Compound & Method & Remark & Result \\
\hline
GaSb₀.₄₃₇₅As₀.₅₆₂₅/MgTe₀.₂₅Se₀.₇₅ heterostructure, coherently strained to (001)-oriented AlAs₀.₇₅Sb₀.₂₅ & ML-HSE06+SOC & this method failed a lab check & hole barrier from the first layer into the second 1.54 eV \\
film of CaTc on amorphous Al₂O₃, interfacial oxygen 7 nm⁻² & ML-DFT-r2SCAN & a learned potential made the glass; this method failed a lab check & effective work function 3.27 eV \\